AgF6Li (R-3), lithium-on-silver antisite defect, Δμ at the growth limit of lowest defect ΔHf / ML-r2SCAN with HSE06 band edges (remark: further charges may be stable) / formation energy with Fermi level in mid gap: 4.15 eV
Mg2C (Fm-3m), Al on C's site / ML-r2SCAN with HSE06 band edges (remark: further charges may be stable) / transition level above valence band (+1/0): 0.83 eV